{"formula": "amorphous Sn–Si–Zn–O (21.6 at.% Sn, 7.8 at.% Si, 6 at.% Zn and 64.7 at.% O)", "xc": "ML-r²SCAN+rVV10", "remark": "a learned potential made the glass", "energy of formation ΔEf [eV atom⁻¹]": -1.97}